Calculated results with some random noise added

At the approximate HSE06 level, substitutional Ge on the Si sublattice paired with a C vacancy in 4H-SiC shows a binding energy of the complex formed via Ge_Si(0) + v_C(+2) → Ge_Si–v_C(+2) of 0.52 eV. According to approximate HSE06, the first-neighbour pair formed by the Ta_Hf substitutional defect and N at a site normally held by O in polar orthorhombic HfO2 [Pca21] (remark: some electrons of N_O–Ta_Hf(-5) may be the host's own; N_O–Ta_Hf(-5) may not be converged; some electrons of Ta_Hf(-4) may be the host's own) has an energy lowering upon pairing, N_O(-1) + Ta_Hf(-4) → N_O–Ta_Hf(-5) of -0.72 eV. At the approximate HSE06 level, the nearest-neighbour configuration of one C atom in place of a host Si atom and an extra K atom between lattice sites in α-quartz SiO2 shows a fixed-charge binding energy (q = +1) of 0.66 eV. According to approximate HSE06, Ta on Hf's site next to a vacancy of Zr in HfZrO4 [Pc] (an ordered alloy) (remark: Ta_Hf–v_Zr can rearrange into a lower defect; v_Zr can rearrange into a lower defect) has a complex binding energy, Ta_Hf(+1) + v_Zr(-2) → Ta_Hf–v_Zr(-1) of 0.57 eV. According to approximate HSE06, C on Ga's site next to Ca on Ga's site in wurtzite GaN has a reaction energy gain for C_Ga(+1) + Ca_Ga(0) → C_Ga–Ca_Ga(+1) of 1.46 eV. According to approximate HSE06, Zr substituting for Ga as a nearest neighbour of N substituting for O in β-Ga2O3 (remark: N_O–Zr_Ga(+5) may not be converged; the host may rearrange around N_O–Zr_Ga(+5)) has a binding energy (Fermi level at the host's own trapped hole's level) of -2.4 eV. According to approximate HSE06, the 1NN complex of interstitial H with a single In atom replacing Si in silicon has a pair binding energy at total charge 0 of 1 eV. According to approximate HSE06, the Si-on-Al substitution adjacent to the Zr_Al substitutional defect in alpha-Al2O3 (remark: some electrons of Si_Al–Zr_Al(-4) may be the host's own; some electrons of Si_Al(-3) may be the host's own) has a binding energy (positive if they attract) (Fermi level at the conduction band's bottom) of 1.69 eV.